# Neural-network predictions for possibly hypothetical materials (not calculations)

NaSbO3/Ba0.5Pb0.5TiO3 on BaTiO3(001) / an ML model of a dielectric-dependent hybrid + spin-orbit coupling (remark: this method failed a lab check) / electron barrier from the first layer into the second: 1.21 eV